Estimates for ideal, clean interfaces

tetragonal Sn (110) on orthorhombic MoP2 (021)
functional: ML-r2SCAN+rVV10
work of separation (WoS): 1.72 J/m^2

cubic Y2O3 (110) on cubic K2Pt (110)
functional: ML-r2SCAN+rVV10
work of separation (WoS): 1.03 J/m^2

tetragonal Ta5Ge3 (110) on cubic Ag (111)
functional: ML-r2SCAN+rVV10
work of separation (WoS): 2.68 J/m^2

P6/mmm YCu5(10-10) on Pnma SrH2(100)
functional: ML-r2SCAN+rVV10
remark: this method failed a lab check: work of separation
work of separation (WoS): 1.3 J/m^2

hexagonal ZrB2 (0001) on trigonal ZrS2 (0001)
functional: ML-r2SCAN+rVV10
remark: this method failed a lab check: work of separation
work of separation (WoS): 2.51 J/m^2

hexagonal Ru (10-11) on rhombohedral Ga2O3 (01-12)
functional: ML-r2SCAN+rVV10
remark: this method failed a lab check: work of separation
work of separation (WoS): 2.2 J/m^2

R-3m B6As(10-11) on I-42d CuInTe2(110)
functional: ML-r2SCAN+rVV10
work of separation (WoS): 1.46 J/m^2

cubic PtIn2 (110) on orthorhombic Sr2Ge (100)
functional: ML-r2SCAN+rVV10
remark: this method failed a lab check: work of separation
work of separation (WoS): 1.3 J/m^2